{"formula": "Nb (110) bonded to VC (110)", "xc": "ML-r2SCAN+rVV10", "remark": "this method failed a lab check", "W_sep [J/m²]": 5.51}
{"formula": "Au (001) bonded to Y2Si2O7 (110)", "xc": "ML-r2SCAN+rVV10", "remark": "this method failed a lab check", "W_sep [J/m²]": 0.77}
{"formula": "Ag (001) bonded to Ti5Si3 (10−10)", "xc": "ML-r2SCAN+rVV10", "remark": "this method failed a lab check", "W_sep [J/m²]": 2.42}
{"formula": "Mo (110) bonded to C54-type TiSi2 (001)", "xc": "ML-r2SCAN+rVV10", "remark": "this method failed a lab check", "W_sep [J/m²]": 4.62}
{"formula": "Sn (100) bonded to RuSi (110)", "xc": "ML-r2SCAN+rVV10", "remark": "this method failed a lab check", "W_sep [J/m²]": 1.75}
{"formula": "NiAl(110) on Nb2C(01−11) (anti-CdI2 structure)", "xc": "ML-r2SCAN+rVV10", "remark": "this method failed a lab check", "W_sep [J/m²]": 3.27}
{"formula": "Ni (111) bonded to 4H-type SiC (11−20)", "xc": "ML-r2SCAN+rVV10", "remark": "this method failed a lab check", "W_sep [J/m²]": 3.38}
{"formula": "Cu3Au (111) bonded to α-cristobalite-type SiO2 (101)", "xc": "ML-r2SCAN+rVV10", "remark": "this method failed a lab check", "W_sep [J/m²]": 0.32}
{"formula": "Ni (111) bonded to TaSi2 (0001)", "xc": "ML-r2SCAN+rVV10", "remark": "this method failed a lab check", "W_sep [J/m²]": 4.94}
{"formula": "Sn (100) bonded to rutile-type GeO2 (110)", "xc": "ML-r2SCAN+rVV10", "remark": "this method failed a lab check", "W_sep [J/m²]": 0.95}
{"formula": "Al3Sc (111) bonded to IrO2 (101)", "xc": "ML-r2SCAN+rVV10", "remark": "this method failed a lab check", "W_sep [J/m²]": 4.34}
{"formula": "Pb (111) bonded to B-terminated YB2 (0001)", "xc": "ML-r2SCAN+rVV10", "remark": "this method failed a lab check", "W_sep [J/m²]": 2.17}
{"formula": "CuZn (110) bonded to ScPO4 (100)", "xc": "ML-r2SCAN+rVV10", "remark": "this method failed a lab check", "W_sep [J/m²]": 0.55}
{"formula": "Na (110) bonded to Nb2C (01−11)", "xc": "ML-r2SCAN+rVV10", "remark": "this method failed a lab check", "W_sep [J/m²]": 1.15}
{"formula": "Rh (001) bonded to V-terminated VB2 (0001)", "xc": "ML-r2SCAN+rVV10", "remark": "this method failed a lab check", "W_sep [J/m²]": 6.32}
{"formula": "Au (001) bonded to N-terminated Ti3AlN (001)", "xc": "ML-r2SCAN+rVV10", "remark": "this method failed a lab check", "W_sep [J/m²]": 2.83}
{"formula": "Sn (100) bonded to Ta3N5 (011)", "xc": "ML-r2SCAN+rVV10", "remark": "this method failed a lab check", "W_sep [J/m²]": 0.77}
{"formula": "Ag (001) bonded to IrO2 (110)", "xc": "ML-r2SCAN+rVV10", "remark": "this method failed a lab check", "W_sep [J/m²]": 1.85}
{"formula": "Ag (111) bonded to Si-terminated La2SiO5 (010)", "xc": "ML-r2SCAN+rVV10", "remark": "this method failed a lab check", "W_sep [J/m²]": 0.64}
{"formula": "La (111) bonded to Al-terminated Ti2AlN (0001)", "xc": "ML-r2SCAN+rVV10", "remark": "this method failed a lab check", "W_sep [J/m²]": 2.36}
{"formula": "TiN (001) bonded to Mo-terminated SrMoO3 (001)", "xc": "ML-r2SCAN+rVV10", "remark": "this method failed a lab check", "W_sep [J/m²]": 2.29}
{"formula": "Tl(0001) on Li2CO3(001) (zabuyelite structure)", "xc": "ML-r2SCAN+rVV10", "remark": "this method failed a lab check", "W_sep [J/m²]": 0.29}
{"formula": "Pd (111) bonded to Ca-terminated CaTiO3 (010)", "xc": "ML-r2SCAN+rVV10", "remark": "this method failed a lab check", "W_sep [J/m²]": 1.15}
{"formula": "NiAl (110) bonded to Na2O (110)", "xc": "ML-r2SCAN+rVV10", "remark": "this method failed a lab check", "W_sep [J/m²]": 1.38}